At the ML-r2SCAN meta-GGA level, amorphous As69Mg31 oxide (remark: a learned potential made the glass) shows a ΔEf of -2.18 eV atom⁻¹.
According to ML-r2SCAN+D3, glassy S58Ge19As16Si7 (remark: a learned potential made the glass) has a ΔEf of -0.27 eV atom⁻¹.
According to ML-r2SCAN+D3, amorphous Ge23C7Te54S16 (remark: a learned potential made the glass) has a ΔEf of -0.05 eV atom⁻¹.
According to ML-r2SCAN meta-GGA, amorphous As86Y14 oxide (remark: a learned potential made the glass) has a ΔEf of -2.05 eV atom⁻¹.
At the ML-r2SCAN meta-GGA level, amorphous Si57Ta43 oxynitride with 40% N (remark: a learned potential made the glass) shows a ΔEf of -2.07 eV atom⁻¹.
According to ML-r2SCAN meta-GGA, glassy Al2O3–SiO2–Y2O3–Ta2O5 (22.8 mol% Al2O3, 42.5 mol% SiO2, 18.9 mol% Y2O3, 15.7 mol% Ta2O5) (remark: a learned potential made the glass) has a ΔEf of -3.21 eV atom⁻¹.
At the ML-r2SCAN+D3 level, glassy Se86Ge11Si3 (remark: a learned potential made the glass) shows a ΔEf of -0.05 eV atom⁻¹.
At the ML-r2SCAN+D3 level, glassy Te32Si31S22As15 (remark: a learned potential made the glass) shows a ΔEf of -0.13 eV atom⁻¹.
At the ML-r2SCAN meta-GGA level, amorphous La38Ga36Al19Ti7 oxide (remark: a learned potential made the glass) shows a ΔEf of -3.06 eV atom⁻¹.
At the ML-r2SCAN meta-GGA level, amorphous Si54Sr30Y9Mg7 oxide (remark: a learned potential made the glass) shows a ΔEf of -3.16 eV atom⁻¹.
At the ML-r2SCAN+D3 level, amorphous Sb26As6Te68 (remark: a learned potential made the glass) shows a ΔEf of 0.03 eV atom⁻¹.
According to ML-r2SCAN meta-GGA, glassy Si0.72Sc0.28O1.72N0.09 (remark: a learned potential made the glass) has a ΔEf of -2.99 eV atom⁻¹.
According to ML-r2SCAN+D3, glassy Ga30Se28Te26Ge16 (remark: a learned potential made the glass) has a ΔEf of -0.31 eV atom⁻¹.
At the ML-r2SCAN meta-GGA level, glassy Al0.65Si0.35O1.16N0.35 (remark: a learned potential made the glass) shows a ΔEf of -2.56 eV atom⁻¹.
At the ML-r2SCAN meta-GGA level, glassy Ta2O5–MgO–SiO2 (41.8 mol% Ta2O5, 32.6 mol% MgO, 25.5 mol% SiO2) (remark: a learned potential made the glass) shows a ΔEf of -2.95 eV atom⁻¹.
According to ML-r2SCAN+D3, amorphous As17Sb19Ge10S41Se13 (remark: a learned potential made the glass) has a ΔEf of -0.15 eV atom⁻¹.